Output of a DFT surrogate for known or invented materials (not calculations).

- NaCeP2S6 [P-1]: ML-DFT (r2SCAN) E_f -1.1 eV per atom
- amorphous Y29Si27La24Al20 oxide: an ML model of a learned potential dens. 4.4 g/cm³
- GeBi4Se8(110) surface [F-43m, no. 216]: ML-r²SCAN+rVV10 ionization energy 5.2 eV
- Pd8GaTe2 [C2/m, no. 12]: ML-DFT (r2SCAN) predicted band gap 0.0 eV
- Ba2Mn7Co10W [P-3m1, no. 164]: ML-DFT (r2SCAN) predicted band gap 0.0 eV
- ScCoAl4 [P2, no. 3]: ML-DFT (r2SCAN) compression modulus 109 GPa
- barium titanate/BaSnxGe1−xO3 (x = 0.5) heterostructure on LaYO3(001): an ML model of a dielectric-dependent hybrid + SOC (remark: this method failed a lab check) valence band lineup (BaTiO3 measured from BaSn0.5Ge0.5O3) 0.3 eV
- amorphous B oxynitride with 35% N: ML-r²SCAN+rVV10 (remark: a learned potential made the glass) dens. 2.0 g/cm³